Neural-network predictions.

ML-r²SCAN+rVV10 run on SrS (P3221), (10-11) surface, from the bulk band edges finished: ionization energy = 4.68 eV
ML-DFT-HSE06 run on Rb3Sb2Sm(110) (Ia-3), from the bulk band edges (remark: 4f levels left out) finished: ionization energy = 3.00 eV
ML-DFT-r2SCAN run on F20Sr4Y3Yb(11-20) (P6_3), from the bulk band edges finished: ionization energy = 7.45 eV
ML-DFT-HSE06 run on ordered Ba0.5Sr1.5RaZr3O9(12-2) (P1), from the bulk band edges finished: ionization energy = 6.19 eV
ML-DFT-HSE06 run on Rh2Se4Zn(100) (Fd-3m), from the bulk band edges finished: ionization energy = 5.78 eV
ML-DFT-r2SCAN run on LaLuS3(001) (Pnma), from the bulk band edges finished: ionization energy = 5.57 eV
ML-DFT-HSE06 run on Ba2GeO4(001) (I4/mmm), from the bulk band edges finished: ionization energy = 3.94 eV
ML-DFT-HSE06 run on F6KLa(11-20) (R-3), from the bulk band edges finished: ionization energy = 10.58 eV
ML-DFT-HSE06 run on Ba2O7P2(110) (C2/m), from the bulk band edges finished: ionization energy = 6.35 eV
ML-DFT-HSE06 run on Cd3Fe2O6(001) (Pnnm), from the bulk band edges finished: ionization energy = 6.03 eV
ML-DFT-HSE06 run on ordered LiSe0.5S1.5(110) (Cmc2_1), from the bulk band edges finished: ionization energy = 6.30 eV
ML-DFT-r2SCAN run on MgSe3Sr2(310) (Cmc2_1), from the bulk band edges finished: ionization energy = 5.02 eV
ML-r²SCAN+U run on NiTiTaO6 (P42nm), (100) surface, from the bulk band edges finished: ionization energy = 7.57 eV
ML-DFT-HSE06 run on PdS2(100) (C2/c), from the bulk band edges finished: ionization energy = 6.14 eV
ML-r²SCAN+rVV10 run on Bi2Ca2Se10Sr3Zn2(201) (P2_1/m), from the bulk band edges finished: ionization energy = 5.06 eV
ML-DFT-HSE06 run on AsBO3Sr3(0001) (P6_3/mmc), from the bulk band edges finished: ionization energy = 5.82 eV
ML-DFT-HSE06 run on Ag2O2(10-10) (P-62m), from the bulk band edges finished: ionization energy = 6.29 eV
ML-DFT-r2SCAN run on AsCa12O24V3(010) (P1), from the bulk band edges finished: ionization energy = 5.04 eV
ML-DFT-HSE06 run on BiO2Pt2S6Sb3(110) (P-1), from the bulk band edges finished: ionization energy = 5.61 eV
ML-r²SCAN+U run on O6Ta3Ti(52-70) (R-3), from the bulk band edges finished: ionization energy = 4.31 eV
ML-DFT-HSE06 run on CaF7FeSr(001) (P2/c), from the bulk band edges finished: ionization energy = 8.83 eV
ML-DFT-HSE06 run on SnSiS3 (P21/c), (010) surface, from the bulk band edges finished: ionization energy = 6.00 eV
ML-DFT-r2SCAN run on BaO4Ru(001) (P2_1/c), from the bulk band edges finished: ionization energy = 5.26 eV
ML-DFT-r2SCAN run on FHO3PRb(10-4) (P2_1/c), from the bulk band edges finished: ionization energy = 7.21 eV